* ZnSe1−xTex (x = 0.75)–InP heterointerface (substrate: InP(001)): ML-HSE06 with spin–orbit coupling (remark: this method failed a lab check) electron barrier from ZnSe0.25Te0.75 into InP -0.81 eV
* Cs2SiFe [Cmcm, no. 63]: ML-r2SCAN+rVV10 valence-band hole effective mass 3.9 m_e
* a-HfO2–La2O3–ZrO2 (73.7 mol% HfO2, 17 mol% La2O3, 9.4 mol% ZrO2): ML-r2SCAN+rVV10 (remark: a learned potential made the glass) ρ 8.11 g/cm3
* H-phase Ti2AlN(0001)/orthorhombic Ag3AsS4(010) interface: ML-r2SCAN+rVV10 with HSE06 band edges (remark: this method failed a lab check) n-type Schottky barrier 0.80 eV
* In0.75Ga0.25As0.4375P0.5625–InxGa1−xAs (x = 0.5) heterointerface (substrate: InP(001)): ML-HSE06 with spin–orbit coupling (remark: this method failed a lab check) electron barrier from In0.75Ga0.25As0.4375P0.5625 into In0.5Ga0.5As -0.14 eV
* InSb4Te7 [P-3m1]: ML-HSE06 predicted energy band gap 0.00 eV
* ZrRh3 on top of Si(110), with S segregated at the interface: ML-r2SCAN interface energy E_int -1.19 J m⁻²
* a-Si0.75Ca0.14Al0.11O1.31N0.33: ML-r2SCAN+rVV10 (remark: a learned potential made the glass) E 97 GPa
* a-TeO2–SiO2–HfO2 (78 mol% TeO2, 19 mol% SiO2, 3 mol% HfO2): ML-r2SCAN+rVV10 (remark: a learned potential made the glass) E 49.5 GPa
* Co13Zr2Lu2B9 [C2/m, no. 12]: ML-r2SCAN ω_p 2.16 eV
* KSbO3–CaTixGe1−xO3 (x = 0.75) heterointerface (substrate: SrTiO3(001)): an ML model of a dielectric-dependent hybrid with spin–orbit coupling (remark: this method failed a lab check) electron barrier from KSbO3 into CaTi0.75Ge0.25O3 3.10 eV
* amorphous SiO2/HfO2 gate stack with 50% Ta–50% Sc oxide dipole layer: ML-r2SCAN (remark: a learned potential made the glass; this method failed a lab check; the HfO2 is largely crystalline) threshold voltage shift -0.095 V
* Nd2Sb2Se5O13 [P-3, no. 147]: ML-r2SCAN conduction-band effective mass 1.50 m_e
* FPt5Ga(1 1 0) [P4/mmm, no. 123]: ML-r2SCAN surface formation energy 1.18 J m⁻²
* MoS2 monolayer/NbS2: ML-r2SCAN+rVV10 with HSE06 band edges (remark: this method failed a lab check) n-type Schottky barrier 1.74 eV
* AgZn2GaTe4 [I-42m], at 300 K: ML-r2SCAN+rVV10 isotopically pure κ_ph 4.3 W/(m K)
* GaZnBeGe2N5 [P21, no. 4]: ML-HSE06 high-frequency dielectric constant 5.05
* LaSe2 [P21/c], Br on Se's site: ML-r2SCAN+rVV10 with HSE06 band edges (remark: further charges may be stable) (+/0) charge transition level above the VBM 0.66 eV
* InxAl1−xAs (x = 0.75)–Al0.625Ga0.375As0.875Sb0.125 heterointerface (substrate: InAs0.9375P0.0625(110)): ML-HSE06 with spin–orbit coupling (remark: this method failed a lab check) hole barrier from In0.75Al0.25As into Al0.625Ga0.375As0.875Sb0.125 -0.16 eV
* Ir2EuSi2 [I4/mmm, no. 139]: ML-r2SCAN mean linear CTE at 300 K 7.9 ppm/K
* Al0.5625Ga0.4375Sb/GaAs0.1875Sb0.8125 on CdS0.5Se0.5(110): ML-HSE06 with spin–orbit coupling (remark: this method failed a lab check) hole barrier from Al0.5625Ga0.4375Sb into GaAs0.1875Sb0.8125 -0.08 eV
* β-AlxIn1−xGaO3 (x = 0.75)–β-Al0.75In0.5Ga0.75O3 heterointerface (substrate: β-Al0.25In0.25Ga1.5O3(010)): an ML model of a dielectric-dependent hybrid with spin–orbit coupling (remark: this method failed a lab check) hole barrier from β-Al0.75In0.25GaO3 into β-Al0.75In0.5Ga0.75O3 -0.01 eV
* Ru2WV5(1 1 1) [I4/mmm, no. 139]: ML-RPBE Cl adsorption energy (RPBE) -2.07 eV
* SrZrO3–BaxSr1−xGeO3 (x = 0.5) heterointerface (substrate: LaLuO3(001)): an ML model of a dielectric-dependent hybrid with spin–orbit coupling (remark: this method failed a lab check) electron barrier from SrZrO3 into Ba0.5Sr0.5GeO3 -3.58 eV